# Estimates from a network trained on simulations (not first-principles results)

When KAg2V3F12 (space group R-3m) is calculated with ML-r²SCAN+U, the electron effective mass is 15 electron masses.

We ran ML-r²SCAN+rVV10 on triclinic Si16H8O2 (space group #2) and found that its electron effective mass is 0.6 electron masses.

We ran ML-r2SCAN meta-GGA on orthorhombic CdGaN14 (space group #62) and found that its electron effective mass is 6 electron masses.

When monoclinic K2AgAuS2 (space group #12) is calculated with ML-r²SCAN+rVV10, the electron effective mass is 0.5 electron masses.

We ran ML-r2SCAN meta-GGA on cubic Ta3VAg8Sb4O24 (space group #225) and found that its electron effective mass is 1.2 electron masses.

When monoclinic Gd4Se3S4 (space group #12) is calculated with ML-r²SCAN+rVV10, the electron effective mass is 0.8 electron masses.

We ran ML-r²SCAN+rVV10 on triclinic B5H16C5N4O2 (space group #2) and found that its electron effective mass is 4 electron masses.

We ran ML-r²SCAN+rVV10 on CaAgBiSe3 (space group P21/m) and found that its electron effective mass is 0.3 electron masses.

When orthorhombic C18H10O4 (space group #19) is calculated with ML-r²SCAN+rVV10, the electron effective mass is 6 electron masses.

We ran ML-HSE06 with spin-orbit coupling where it matters on orthorhombic MgZn3CdSi3P6 (space group #26) and found that its electron effective mass is 0.4 electron masses.

When monoclinic Y3Cu3Sn5S15 (space group #11) is calculated with ML-r²SCAN+rVV10, the electron effective mass is 0.7 electron masses.

We ran ML-r²SCAN+U on Mn4TlAgF18 (space group C2/c) and found that its electron effective mass is 3 electron masses.

When orthorhombic Cs2NdScTe4 (space group #51) is calculated with ML-r2SCAN meta-GGA, the electron effective mass is 0.6 electron masses.

We ran ML-r²SCAN+U on triclinic Pb2GaTiO5 (space group #1) and found that its electron effective mass is 0.7 electron masses.

When monoclinic LiTmTeO5 (space group #15) is calculated with ML-r2SCAN meta-GGA, the electron effective mass is 0.6 electron masses.

We ran ML-r2SCAN meta-GGA on trigonal KGaGe2BrF13 (space group #143) and found that its electron effective mass is 6 electron masses.